compound  symmetry  theory  phonon-limited resistivity at 300 K [μΩ cm]
Pt2Te3  I4/mmm  ML-r²SCAN  22.9